Estimated by a model fitted to DFT

When a vacancy of O next to interstitial Fe in HfO2 in Pca21 is calculated with surrogate hybrid DFT (HSE06) (remark: shallow levels aren't counted), the (+1/+2) double donor level above the valence band is 3.9 eV.